Estimates from a network trained on simulations for known or invented materials (not first-principles results):

When NiSnS3 (C2/m, No. 12) is calculated with ML-r2SCAN+rVV10, the slope of Eg versus pressure is -76 meV/GPa. When CsSbSe2 (P-1, No. 2) is calculated with ML-r2SCAN+rVV10, the slope of Eg versus pressure is -53 meV/GPa. When PrCrWO6 (P21) is calculated with ML-r2SCAN+U (remark: 4f levels left out), the slope of Eg versus pressure is -8 meV/GPa. We ran ML-r2SCAN+rVV10 on ZrI2 (zirconium diiodide) (P-1, No. 2) and found that its slope of Eg versus pressure is -69 meV/GPa. We ran ML-r²SCAN on Rb2Al2O(ScO3)2 (P21/c) and found that its slope of Eg versus pressure is 49 meV/GPa. When MgNbRuAl (F-43m, No. 216) is calculated with ML-r²SCAN, the slope of Eg versus pressure is 2 meV/GPa. We ran ML-r2SCAN+U on NaNiF3 (sodium nickel fluoride) (Pm-3m, No. 221) and found that its slope of Eg versus pressure is 6 meV/GPa. We ran ML-r2SCAN+rVV10 on RbYSiS4 (P21/m) and found that its slope of Eg versus pressure is -45 meV/GPa. We ran ML-r²SCAN on Sr2MgMoO6 (strontium magnesium molybdate) (C2/m, No. 12) and found that its slope of Eg versus pressure is 10 meV/GPa. When Ac2La2Se5S (R-3m, No. 166) is calculated with ML-r2SCAN+rVV10, the slope of Eg versus pressure is -49 meV/GPa. When RbMg4P3 (P4/mmm, No. 123) is calculated with ML-r²SCAN, the slope of Eg versus pressure is -23 meV/GPa. When Tl3Bi2Br9 (P-3m1, No. 164) is calculated with ML-r2SCAN+rVV10, the slope of Eg versus pressure is -111 meV/GPa. When Zn2Cu7O12 (I41/amd, No. 141) is calculated with ML-r2SCAN+U, the slope of Eg versus pressure is -6 meV/GPa. We ran ML-r²SCAN on Sr2GaMnS5 (Cm, No. 8) and found that its slope of Eg versus pressure is -11 meV/GPa. When KEuMo2O8 (potassium europium double molybdate) (C2/c, No. 15) is calculated with ML-r²SCAN, the slope of Eg versus pressure is 19 meV/GPa. We ran ML-r2SCAN+U on CaMnMo2O8 (I-4m2, No. 119) and found that its slope of Eg versus pressure is -100 meV/GPa.